Learned estimates of DFT results for possibly hypothetical materials:

* Y3InC3 (Pmma, no. 51): ML-DFT-r2SCAN predicted bandgap energy 0.0 eV
* SrGe3Se (I4mm, no. 107): ML-DFT-r2SCAN predicted bandgap energy 0.0 eV
* MnCrVO6 (P2_1, no. 4): ML-r2SCAN+U predicted bandgap energy 0.7 eV
* Sc3Bi2Se (Fddd, no. 70): ML-r2SCAN+rVV10 predicted bandgap energy 0.0 eV
* ZrTi2Ru3 (Cmmm, no. 65): ML-DFT-r2SCAN predicted bandgap energy 0.0 eV
* Pb4Lu2O7 (P-42m): ML-DFT-r2SCAN predicted bandgap energy 2.1 eV
* InAlGe2Te (Imma, no. 74): ML-r2SCAN+rVV10 predicted bandgap energy 0.3 eV
* Ca3AlGaSb4 (Pnnm): ML-DFT-r2SCAN predicted bandgap energy 0.2 eV